Predictions of a model fitted to DFT for materials that may not exist (not first-principles results)

With ML-HSE06, we obtain for RbBiSeS (space group R3m, No. 160) a clamped-ion dielectric permittivity ε(∞) of 7.48.
Calculations on NaMn(CO3)2 (space group P-1, No. 2) with ML-r2SCAN+U and HSE06 yield a clamped-ion dielectric permittivity ε(∞) of 3.04.
With ML-r2SCAN and r2SCAN+rVV10, we obtain for antimony orthophosphate (space group P21/m, No. 11) a clamped-ion dielectric permittivity ε(∞) of 3.50.
Calculations on lanthanum(III) molybdate (space group P1, No. 1) with ML-r2SCANh yield a clamped-ion dielectric permittivity ε(∞) of 3.53.
Calculations on MnCaTe2 (space group I-42d, No. 122) with ML-r2SCAN yield an electronic dielectric permittivity εel (r2SCAN meta-GGA) of 4.96.
Calculations on Li3Sr2TaN4 (space group C2/m, No. 12) with ML-r2SCAN yield a clamped-ion dielectric permittivity ε(∞) of 4.96.
With ML-r2SCAN, we obtain for Na4Mg5Te4O3 (space group Fm-3m) a clamped-ion dielectric permittivity ε(∞) of 5.05.
With ML-HSE06, we obtain for Lu3AlO6 (space group P21, No. 4) a clamped-ion dielectric permittivity ε(∞) of 3.56.
Calculations on Sr2Ca4Ti3H24 (space group Cc, No. 9) with ML-r2SCAN yield a clamped-ion dielectric permittivity ε(∞) of 4.85.
Calculations on K10Zn2Tc3I6Cl20 (space group P21/c) with ML-r2SCAN and r2SCAN+rVV10 yield a clamped-ion dielectric permittivity ε(∞) of 3.27.
Calculations on Ti12CrFeO28 (space group P63/m, No. 176) with ML-r2SCAN+U and HSE06 yield a clamped-ion dielectric permittivity ε(∞) of 6.29.
With ML-r2SCAN, we obtain for BaSr2Y6O12 (space group P-6, No. 174) an electronic dielectric permittivity εel (r2SCAN meta-GGA) of 3.94.